Estimates, from a fitted model

# ML-estimated hardness [GPa]
BCeNd₃, 1.41
PbWY₂, 2.89
Ta0.8Mo0.2, 3.98
Y₂.₉₉Nd₀.₀₁Ga₅O₁₂, 14.9
HfMoNbVZr, 4.45
CrHfVWZr, 6.6
O₈YbZn₄ (P2₁/c, monoclinic), 6.6
Pm-3m S0.15Mg0.85Ni3C0.978, 6.4
SnTe₂ (tin ditelluride), 0.92
C₁₂Gd₈Rh₅, 7.9
N₀.₂O₀.₈, 0.70
YbZn2Bi2, 1.70
Hf₉O₈, 15.5
Ta₀.₈₆W₀.₁₄C, 18.0
Nd₀.₁Gd₂.₉Sc₁.₉₉₄Cr₀.₀₀₆Ga₃O₁₂, 11.4
C₄Fe₄Si, 12.9
AgGdPd₄, 4.03
Ta0.39W0.61C, 17.7
Al₁₃Rb, 2.91
Sc₀.₁₂Nb₀.₈₈Fe₂, 12.9
Ca₂Ge₂InK, 2.92
CCd₂, 3.72
Hf₀.₁Ti₀.₉₁₅S₂, 1.71
Pt₅Te₄ (P2₁/c, monoclinic), 3.98
PtSb₀.₅₇Sr₀.₀₈Te₁.₂₇, 3.40
WZn₃, 3.49
Dy₀.₉₈Y₀.₀₂ (P6₃/mmc, hexagonal), 0.459
Ti₀.₆W₀.₄C, 33.7
GdGa2Ru2, 5.1
S₄SmTa, 2.67
TmW₂, 7.4
Ge₂HoMn₂, 4.27